Crystal & Space group & Method & Remark & Result \\
\hline
K6Cu3NF21 & Cm & ML-HSE06 hybrid DFT & - & estimated band gap 2.06 eV \\
C2/c LuNbO$_{4}$(010) covered by Pm$\bar{3}$m Ba$_{3}$SnO(100) & - & ML-r2SCAN+rVV10 with HSE06 band edges & this method failed a lab check & electron barrier 0.57 eV \\